A fitted model's guesses for possibly hypothetical materials (not simulated directly):

ML-r²SCAN run on Ga7Ir3Cu (space group R-3c, no. 167), neutral missing Cu atom (v_Cu), Cu-rich conditions finished: E_form = 0.49 eV
ML-r2SCAN+rVV10 with HSE06 band edges run on BaS(100) covered by SrTa2O6(001) finished: valence band offset ΔE_v (positive if lower in BaS) = -2.21 eV